Estimated by a model fitted to DFT

Na(100) [Im$\bar{3}$m]/TaBO$_4$(110) [I4$_1$/amd] interface by ML-estimated r2SCAN+rVV10 (remark: this method failed a lab check: work of separation) => work of separation 0.83 J/m²
Fm-3m ScB12(100) on Fd-3m YRh2(100) by ML-estimated r2SCAN+rVV10 => work of separation 4.44 J/m²
P4/nmm NdOBr(001) on Pnma PrScO3(001) by ML-estimated r2SCAN+rVV10 => work of separation 0.51 J/m²
Ca(111) deposited on ε-TaN-type TaN(11$\bar{2}$0) by ML-estimated r2SCAN+rVV10 (remark: this method has passed no lab check, and failed one on pairs that react) => work of separation 2.22 J/m²